Estimates for ideal, clean interfaces

Within ML-r2SCAN+rVV10, bcc W(110) grown on orthorhombic YGe3(001) is found to have a work of separation per unit area of 3.46 J/m^2.
Within ML-r2SCAN+rVV10, tetragonal HfO2(100) grown on trigonal MgAl2C2(0001) is found to have a work of separation per unit area of 1.43 J/m^2.
Within ML-r2SCAN+rVV10, Cc Cu2SiSe3(010) on I-42d CuGaS2(110) is found to have a work of separation per unit area of 1.17 J/m^2.
tetragonal Pd4Se(100) grown on marcasite-type CuSe2(010) was studied in ML-r2SCAN+rVV10, where its work of separation per unit area equals 2.05 J/m^2.
CuZn(110) on top of C49-type HfSi2(101) was studied in ML-r2SCAN+rVV10 (remark: this method has passed no lab check, and failed one on pairs that react), where its interface separation energy equals 2.47 J/m^2.
P-3m1 ZrTe2(0001) on Pnma PtGe(011) was studied in ML-r2SCAN+rVV10, where its work of separation per unit area equals 0.53 J/m^2.
hexagonal Zr5Si3(0001) grown on trigonal MgI2(0001) was studied in ML-r2SCAN+rVV10 (remark: this method failed a lab check: work of separation), where its work of separation per unit area equals 0.52 J/m^2.
Within ML-r2SCAN+rVV10, I4/mcm Mo2B(001) on P-3m1 MgBr2(0001) (remark: this method failed a lab check: work of separation) is found to have a work of separation per unit area of 0.32 J/m^2.
Re(0001) on top of Sr-terminated cubic perovskite-type SrVO3(001) was studied in ML-r2SCAN+rVV10 (remark: this method has passed no lab check, and failed one on pairs that react), where its interface separation energy equals 1.18 J/m^2.
Within ML-r2SCAN+rVV10, monoclinic TaSe3(001) grown on tetragonal Nb5Se4(100) is found to have a work of separation per unit area of 1.04 J/m^2.
Within ML-r2SCAN+rVV10, B2 TiTc(111) grown on cubic CdSe(111)A (remark: this method failed a lab check: work of separation) is found to have a work of separation per unit area of 2.6 J/m^2.
Within ML-r2SCAN+rVV10, fcc Th(110) grown on pyrochlore Gd2Ti2O7(110) (remark: this method failed a lab check: work of separation) is found to have a work of separation per unit area of 2.52 J/m^2.
Within ML-r2SCAN+rVV10, Fm-3m HfB12(100) on P6/mmm ZrB2(11-20) is found to have a work of separation per unit area of 4.58 J/m^2.
Within ML-r2SCAN+rVV10, tetragonal Mo2B(211) grown on tetragonal Ta2B(211) is found to have a work of separation per unit area of 5.69 J/m^2.
CsCl-type PrCd(100) grown on rock-salt NdS(100) was studied in ML-r2SCAN+rVV10, where its work of separation per unit area equals 1.17 J/m^2.
orthorhombic YGe(001) grown on zinc-blende BeTe(111)A was studied in ML-r2SCAN+rVV10 (remark: this method failed a lab check: work of separation), where its work of separation per unit area equals 1.24 J/m^2.